Machine-learning estimates, not calculations

ML-predicted DFT-HSE06 gives the F$_{\mathrm{C}}$–As$_{\mathrm{C}}$ center in 4H-silicon carbide (P6$_3$mc) (remark: shallow levels aren't counted) a transition level below conduction band (+1/0) of 0.66 eV.

ML-DFT-HSE06 predicts that the H$_{\mathrm{i}}$–Mn$_{\mathrm{Al}}$ center in theta-alumina (remark: shallow levels aren't counted) has a transition level below conduction band (+1/0) of 4.14 eV.